A machine-learned model estimated all of the following values to approximate the stated functional; they are not calculations or measurements. Some random noise has been added.

For an interface between YB12 and Si(110) containing the Mo_i defect (remark: an idealized interface), the surrogate r2SCAN dopant segregation energy (best interface site relative to the semiconductor interior, negative if the interface is preferred) is -1.4 eV.
Based on surrogate r2SCAN, the solute segregation energy (energy with the dopant at its preferred interface site less that with it in the semiconductor) for the amorphous Mg0.8Al0.2O1.1/Si(001) interface with an interstitial Al atom (remark: an idealized interface; a learned potential made the glass) is estimated at -2.68 eV.
In surrogate r2SCAN, the segregation energy (dopant energy at the best interface site minus that inside the semiconductor) associated with an extra Cr atom between lattice sites at the plane of contact between Mo3Ge and Ge(001) (remark: an idealized interface) is about -3.3 eV.
Checked the surrogate r2SCAN segregation energy (best interface site versus semiconductor bulk, negative values favour pile-up) for Bi on a host lattice site at the interface between Ti3Rh5 and Si(111) (remark: an idealized interface) and got -1.2 eV.
What does surrogate r2SCAN give for the minimum segregation energy (interface minus semiconductor interior, at the most favourable site) of an interstitial S atom at the interface between PtIn2 and Si(001) (remark: an idealized interface)? -2.4 eV.
The minimum segregation energy (interface minus semiconductor interior, at the most favourable site) for the B-on-Ge substitution at the interface between Ru2Si and Ge(110) (remark: an idealized interface), according to surrogate r2SCAN, is about -0.7 eV.
Turning to a single Mn interstitial placed at the V3Ge (relaxed from COD 1538974)-on-SiGe(001) interface (remark: an idealized interface), the surrogate r2SCAN bulk-to-interface transfer energy (dopant energy at the best interface site minus that in the semiconductor) amounts to -3.1 eV.
With the surrogate r2SCAN functional, the interface segregation energy (referenced to the dopant inside the semiconductor, negative if the best interface site attracts it) for the Mg/Si(110) interface with substitutional Sb on the Si site (remark: an idealized interface) works out to -0.97 eV.
Using surrogate r2SCAN, we find that the dopant segregation energy (positive if the dopant prefers the semiconductor interior to every interface site) for an extra Cl atom between lattice sites placed at the Nb3Pt (relaxed from COD 1538015)-on-Si(110) interface (remark: an idealized interface) is -3.2 eV.
[surrogate r2SCAN] The interfacial dopant segregation energy for interstitial Nb at the junction of SrSi (relaxed from COD 1538529) and SiGe(110) (remark: an idealized interface) is -2.5 eV.
For the Ti_i defect at the buried interface of Tl-covered Ge(110) (remark: an idealized interface), the surrogate r2SCAN dopant segregation energy (positive if the dopant prefers the semiconductor interior to every interface site) is -1.55 eV.
Question: For a single C interstitial at the interface of Ag on Si(110) (remark: an idealized interface), what is the segregation energy in surrogate r2SCAN? Answer: -2.0 eV.
